Surrogate-model predictions

estimated HSE06 gives a vacancy left by a missing Zr atom with the Be_Hf substitutional defect as its nearest neighbour in HfZrO4 (Pc) (an ordered alloy) (remark: shallow levels aren't counted) a ε(0/-1) referenced to the valence band edge of 1.46 eV. ML-HSE06 predicts that a N interstitial beside a Cr interstitial in wurtzite AlN (remark: shallow levels aren't counted) has a transition level above valence band (+2/+1) of 1.37 eV. surrogate HSE06 predicts that Si in place of one Zr atom beside substitutional In on the Zr sublattice in monoclinic ZrO2 (P21/c) (remark: shallow levels aren't counted) has a +2/+1 level, VBM-referenced of 0.3 eV. surrogate HSE06 gives one C atom in place of a host Al atom immediately neighbouring substitutional Si on the Al site in θ-Al2O3 (remark: shallow levels aren't counted) an energy of the -1/-2 transition above the valence band top of 5.93 eV. estimated HSE06 gives Se replacing an O atom beside a Mg atom occupying a Sc site in bixbyite Sc2O3 (remark: shallow levels aren't counted) a position of the +3/+1 level above the VBM of 1.15 eV. estimated HSE06 gives substitutional tantalum on the hafnium sublattice beside a selenium atom occupying an oxygen site in monoclinic HfO2 (remark: shallow levels aren't counted) a 0/-1 level relative to the VBM of 4.88 eV. estimated HSE06 predicts that Mn on Zn's site next to Si on Zn's site in InGaZnO4 (P2/m) (an ordered alloy) (remark: shallow levels aren't counted) has a transition level above valence band (+3/+2) of 0.59 eV. surrogate HSE06 predicts that one K atom in place of a host Ga atom in the first coordination shell of a single Ge atom replacing Ga in beta-Ga2O3 (remark: shallow levels aren't counted) has a ε(0/-1) − E_V of 1.25 eV.